Estimates for ideal, clean interfaces

estimated r²SCAN+rVV10 gives a film of Y2C(0001) on LaRu2(111) an ideal work of separation (W_sep) of 1.7 J m-2. estimated r²SCAN+rVV10 gives a film of LaGa2(0001) on Th2N2Te(102) (remark: this method failed a lab check: work of separation) an ideal work of separation (W_sep) of 1.3 J m-2.